Surrogate-model predictions

P63/mmc Be(10-10) on Pnma LaAsTe(101)
functional: ML-r2SCAN+rVV10
remark: this method failed a lab check: work of separation
work of separation: 0.96 J/m²

orthorhombic PdGe(101) deposited on monoclinic La<sub>2</sub>SiO<sub>5</sub>(010)
functional: ML-r2SCAN+rVV10
remark: this method failed a lab check: work of separation
work of separation: 0.96 J/m²

cubic YB<sub>6</sub>(111) deposited on hexagonal YB<sub>2</sub>(10-11)
functional: ML-r2SCAN+rVV10
work of separation: 2.59 J/m²

face-centered cubic Pt(111) deposited on pyroxene-type BiGaO<sub>3</sub>(100)
functional: ML-r2SCAN+rVV10
remark: this method failed a lab check: work of separation
work of separation: 1.49 J/m²

orthorhombic VB(010) deposited on C15 PrPt<sub>2</sub>(100)
functional: ML-r2SCAN+rVV10
work of separation: 3.87 J/m²

tetragonal NbPd<sub>3</sub>(001) deposited on hexagonal NbN(10-12)
functional: ML-r2SCAN+rVV10
work of separation: 4.15 J/m²

Cu<sub>2</sub>O(111) (cuprite type) covered by Os(0001)
functional: ML-r2SCAN+rVV10
remark: this method failed a lab check: a work of adhesion's change between two substrates
work of separation: 2.73 J/m²

Fm-3m Cu(100) on Fd-3m ZnCr2O4(100)
functional: ML-r2SCAN+rVV10
remark: this method failed a lab check: work of separation
work of separation: 1.99 J/m²